Machine-learning estimates, not calculations

Task: estimate the ML-predicted r²SCAN+rVV10 result for titanium(III) oxide (0001)/barium zirconate (110) (remark: this method failed a lab check: work of separation).
Answer: interfacial work of separation 2 J m⁻²